Every entry in this file is a machine-learned estimate of what the listed functional would return, not a calculated or measured result. Some random noise has been added.

Evaluating the defect-pair binding energy for the Cr_i defect paired with Co at an interstitial site at nearest-neighbour distance in anatase TiO2 (remark: all defects neutral) with ML-estimated HSE06 gives 0.5 eV.
For one Sr atom in place of a host Si atom and substitutional Cd on the Si site on neighbouring sites in silicon, we find the ML-estimated HSE06 binding energy (cost of moving the two defects far apart, all species neutral) to be 1.8 eV.
Going by ML-estimated r2SCAN, the solute segregation energy (energy with the dopant at its preferred interface site less that with it in the semiconductor) for the RhGe (MnP type)/Si(001) interface with an extra C atom between lattice sites (remark: an idealized interface) should be about -2.0 eV.
In ML-estimated HSE06, the defect-pair binding energy associated with a defect pair in GaAs (F-43m) with the vanadium interstitial next to Mo at a site normally held by Ga (remark: all defects neutral) is about 2.1 eV.
In this work, the segregation energy per atom (most stable interface position minus a position inside the semiconductor) for the B_Si substitutional defect at the boundary between SiGe(001) and a film of NiGe (remark: an idealized interface) at the ML-estimated r2SCAN level is 0.5 eV.
Evaluating the interstitial detachment energy (cost of moving the added interstitial far from the cluster, all species neutral) for Zn at an interstitial site bound to the Te3V complex in silicon with ML-estimated HSE06 gives 2.4 eV.
Within the ML-estimated HSE06 approximation, the overall cluster binding energy (all species neutral, positive when more stable than the fully separated parts) for the vacancy-centred As2Ge2V cluster in silicon takes the value 4.55 eV.
For the Ag_i defect at the boundary between Si(111) and a film of Al (fcc) (remark: an idealized interface), we find the ML-estimated r2SCAN energy of segregation (dopant at the optimal interface site minus dopant in the semiconductor) to be -2.6 eV.
ML-estimated r2SCAN predicts the relaxed separation work for Pd(001) deposited over 9.5 atoms/nm² of O on tungsten carbide-type MoC(10-10) (remark: not checked against measurements) to be 0.8 J/m².
Checked the ML-estimated HSE06 binding energy (separated minus paired, all defects neutral) for zinc-blende AlAs containing Sb occupying one As site and Ni substituting for Al as nearest neighbours and got 0.68 eV.
System: Ni(001) deposited over B at a dose of 9.2e14 cm^-2 on SrO-ended cubic perovskite-type SrTiO3(001) (remark: this method failed a lab check: a work of adhesion's change between two substrates); functional: ML-estimated r2SCAN+rVV10; interfacial work of separation: 2.2 J/m2.
Next is a single Al interstitial at the RhSb/Si(001) interface (remark: an idealized interface), where ML-estimated r2SCAN puts the interface segregation energy at -2.64 eV.
Applied to the Pd interstitial where HfN (rock salt) meets Si(001) (remark: an idealized interface), ML-estimated r2SCAN gives the bulk-to-interface segregation energy as -1.2 eV.
The interstitial trapping energy (energy before capture minus energy after, neutral charge states throughout) obtained with ML-estimated HSE06 for germanium containing Cr at an interstitial site attached to a vacancy whose nearest neighbours include two In is about 2.2 eV.
The neutral binding energy (referenced to the two isolated neutral defects, positive if pairing is favoured) for Sc at an interstitial site in the first coordination shell of substitutional Se on the Ge site in SiGe, ordered as zinc blende (the real alloy is random), according to ML-estimated HSE06, is 1.2 eV.
